Estimated by a model fitted to DFT

formula & space group & system & theory & result \\
\hline
B4 zinc oxide & - & Lu replacing Zn next to F replacing O (Lu_Zn–F_O) & surrogate HSE06 & binding energy of the complex ((F_O–Lu_Zn) (q = +2) from F_O (q = +1) + Lu_Zn (q = +1), > 0 is attractive) -0.59 eV \\
α-aluminum oxide & - & Re replacing Al next to La replacing Al (Re_Al–La_Al) & ML-HSE06 & binding energy of the complex ((La_Al–Re_Al) (q = -2) from La_Al (q = 0) + Re_Al (q = -2), > 0 is attractive) 0.61 eV \\
α-quartz SiO2 & P3221 & Ga on Si's site next to interstitial H & ML-HSE06 & binding energy of the complex (Fermi level at the conduction band minimum, > 0 is attractive) -0.81 eV \\
4H-silicon carbide & - & F interstitial next to Zn replacing Si (Fᵢ–Zn_Si) & ML-HSE06 & binding energy of the complex ((Zn_Si–Fᵢ) (q = -1) from Zn_Si (q = -2) + Fᵢ (q = +1), > 0 is attractive) 1.77 eV \\
IGZO & P2/m, no. 10 & Cr interstitial next to Li replacing Zn (Crᵢ–Li_Zn), chemically ordered alloy & surrogate HSE06 & binding energy of the complex (neutral defects, > 0 is attractive) 3.07 eV \\
polar orthorhombic hafnia & Pca2₁, no. 29 & Cd replacing Hf next to Be replacing Hf (Cd_Hf–Be_Hf) & surrogate HSE06 & binding energy of the complex ((Be_Hf–Cd_Hf) (q = -4) from Be_Hf (q = -2) + Cd_Hf (q = -2), > 0 is attractive) -0.3 eV \\
zinc-blende Si₀.₅Ge₀.₅ & - & Ga replacing Ge next to C replacing Si (Ga_Ge–C_Si), chemically ordered alloy & ML-predicted HSE06 & binding energy of the complex (Fermi level at the valence band maximum, > 0 is attractive) 0.24 eV \\
silicon-I & - & vanadium interstitial next to substitutional As & ML-HSE06 & binding energy of the complex (neutral defects, > 0 is attractive) 0.49 eV \\
α-SnO & P4/nmm & C on Sn's site next to a vacancy of Sn & estimated HSE06 & binding energy of the complex (Fermi level at the conduction band minimum, > 0 is attractive) 0.7 eV \\
bixbyite indium(III) oxide & Ia3̄, no. 206 & H interstitial next to S replacing O (Hᵢ–S_O) & estimated HSE06 & binding energy of the complex ((S_O–Hᵢ) (q = +1) from S_O (q = 0) + Hᵢ (q = +1), > 0 is attractive) 0.15 eV \\
germanium-I & - & H interstitial next to substitutional Pt (Hᵢ–Pt_Ge) & estimated HSE06 & binding energy of the complex (neutral defects, > 0 is attractive) 1.52 eV \\
zinc-blende indium phosphide & - & In vacancy next to Zr replacing In (V_In–Zr_In) & ML-predicted HSE06 & binding energy of the complex ((Zr_In–V_In) (q = +1) from Zr_In (q = +1) + V_In (q = 0), > 0 is attractive) 0.15 eV \\